Values estimated by a neural network for known or invented materials (not calculations).

Calculations on the β-(Al$_x$In$_{1-x}$)$_2$O$_3$ (x = 0.75)–β-Al$_{1.25}$In$_{0.25}$Ga$_{0.5}$O$_3$ heterointerface on a ($\bar{2}$01) β-AlGaO$_3$ substrate with an ML model of a dielectric-dependent hybrid + spin-orbit coupling (remark: this method failed a lab check) yield an electron barrier from the first layer into the second of -0.2 eV.

With an ML model of a dielectric-dependent hybrid + spin-orbit coupling, we obtain for the β-Al$_{0.5}$In$_{0.25}$Ga$_{1.25}$O$_3$–β-(Al$_x$Ga$_{1-x}$)$_2$O$_3$ (x = 0.25) heterointerface on a (001) β-Al$_{0.5}$In$_{0.5}$GaO$_3$ substrate (remark: this method failed a lab check) a hole barrier from the first layer into the second of 0.0 eV.

With ML-r2SCAN meta-GGA, we obtain for Mg7Ga2B10Se (P3m1) a predicted band gap of 0.0 eV.

With an ML model of the study of adsorption in HSE06+D4 (starting from r²SCAN's structures), we obtain for the (110) Mn$_3$Ta$_2$S$_8$ surface (Pbam) an adsorption energy of C by HSE06+D4 of 4.2 eV.